However they are worded, all statements below give machine-learned estimates of the named method's results, not calculations or measurements. Some random noise has been added.

Evaluating the energy of segregation (dopant at the optimal interface site minus dopant in the semiconductor) for the Ga-on-Si substitution at the interface that Si(001) forms with Co (remark: an idealized interface) with ML-predicted r2SCAN gives about -1.31 eV.
For a system consisting of an interstitial N atom at the interface between IrO2 (rutile type) and SiGe(001) (remark: an idealized interface), the ML-predicted r2SCAN segregation energy is -1.44 eV.
The table lists the ML-predicted r2SCAN interfacial segregation energy (energy at the preferred interface site, taking the semiconductor interior as zero) for a substitutional Sb atom at the interface of ErBi on Si(111) (remark: an idealized interface) as -1.51 eV.
Checked the ML-predicted r2SCAN interfacial dopant segregation energy for the Al_i defect at the interface between ZrMo2 and Ge(111) (remark: an idealized interface) and got about -2.3 eV.
In ML-predicted r2SCAN, the segregation energy per atom (most stable interface position minus a position inside the semiconductor) associated with one O atom in an interstitial position at the interface of Zr2Si on SiGe(001) (remark: an idealized interface) is -2.04 eV.
ML-predicted r2SCAN puts the segregation energy for the Pt_i defect at the buried interface of Zr5Ge3-covered Si(110) (remark: an idealized interface) at -3.1 eV.
The ML-predicted r2SCAN number for the segregation energy per atom (most stable interface position minus a position inside the semiconductor) of N at an interstitial site at an interface site in the ErSi/Si(110) stack (remark: an idealized interface) is -2.9 eV.
For the dopant segregation energy for substitutional As on the Si site sitting between the Ta2B film and the Si(110) surface (remark: an idealized interface), the ML-predicted r2SCAN value is about -0.7 eV.
The ML-predicted r2SCAN result for the best-site segregation energy (interface minus semiconductor interior) of Sb occupying one Si site at the junction of Ba and Si(001) (remark: an idealized interface) is -1.0 eV.
Result for one Pd atom in an interstitial position at the boundary between Si(001) and a film of Mo3Ga (relaxed from COD 4003990) (remark: an idealized interface), ML-predicted r2SCAN level, segregation energy: about -2.21 eV.
